Estimated by a model fitted to DFT

monoclinic HfO2, complex of Y at a Hf site and a Ni interstitial by ML-predicted HSE06 => binding energy of the complex formed via Y_Hf(-1) + Ni_i(-2) → Y_Hf–Ni_i(-3) -0.09 eV